At the ML-r2SCAN+SOC level, monoclinic (C6H8N4)Cl2 (space group C2/m) shows a valence-band linear Rashba/Dresselhaus spin-splitting coefficient of 0.0000 eV Å.

At the ML-r2SCAN+SOC level, tetragonal Na2 P3 S9 Tl1 (space group P-42_1c) shows a valence-band linear Rashba/Dresselhaus spin-splitting coefficient of 0.0712 eV Å.

At the ML-r2SCAN+SOC level, triclinic C16H14ClN3O2 (space group P1) shows a valence-band linear Rashba/Dresselhaus spin-splitting coefficient of 0.0549 eV Å.

According to ML-r2SCAN+SOC, monoclinic Ag3 Br6 Sc1 (space group P2_1/c) has a valence-band linear Rashba/Dresselhaus spin-splitting coefficient of 0.0000 eV Å.

According to ML-r2SCAN+SOC, hexagonal As2 Ba2 Mg2 S1 (space group P6_3/mmc) has a valence-band linear Rashba/Dresselhaus spin-splitting coefficient of 0.0000 eV Å.

At the ML-r2SCAN+SOC level, C6H4AgAsO3 (space group Cm) shows a valence-band linear Rashba/Dresselhaus spin-splitting coefficient of 0.1133 eV Å.

According to ML-r2SCAN+SOC, BaLa2HgTe5 (space group I4/mcm) has a valence-band linear Rashba/Dresselhaus spin-splitting coefficient of 0.0000 eV Å.

At the ML-r2SCAN+SOC level, tetragonal Al1 F4 H1 Rb2 (space group P4/mmm) shows a valence-band linear Rashba/Dresselhaus spin-splitting coefficient of 0.0000 eV Å.

At the ML-r2SCAN+SOC level, cubic magnesium fluoride (MgF2) (space group Fm-3m) shows a valence-band linear Rashba/Dresselhaus spin-splitting coefficient of 0.0000 eV Å.

At the ML-r2SCAN+SOC level, hexagonal B1 K1 S4 (space group P6_522) shows a valence-band linear Rashba/Dresselhaus spin-splitting coefficient of 0.0620 eV Å.

According to ML-r2SCAN+SOC, monoclinic Al1 Bi2 In2 P2 Rb3 (space group P2/c) has a valence-band linear Rashba/Dresselhaus spin-splitting coefficient of 0.0000 eV Å.

At the ML-r2SCAN+SOC level, rhombohedral ordered Cs0.5Li0.5GaH4 (space group R-3) shows a valence-band linear Rashba/Dresselhaus spin-splitting coefficient of 0.0000 eV Å.

According to ML-r2SCAN+SOC, Rb6AuBr2Cl3 (space group C2/m) has a valence-band linear Rashba/Dresselhaus spin-splitting coefficient of 0.0000 eV Å.

At the ML-r2SCAN+SOC level, monoclinic Cd3 Ga13 Se22 (space group Pc) shows a valence-band linear Rashba/Dresselhaus spin-splitting coefficient of 0.1102 eV Å.

According to ML-r2SCAN+SOC, hexagonal Ba1 Ge3 O9 Sn1 (space group P-6c2) has a valence-band linear Rashba/Dresselhaus spin-splitting coefficient of 0.0827 eV Å.

At the ML-r2SCAN+SOC level, rhombohedral B10 H22 O4 S1 Sn2 (space group R3m) shows a valence-band linear Rashba/Dresselhaus spin-splitting coefficient of 0.0854 eV Å.